A fitted model's guesses for materials that may not exist

1. LiNb₂O₄H [P3m1]: ML-HSE06 predicted band gap 2.10 eV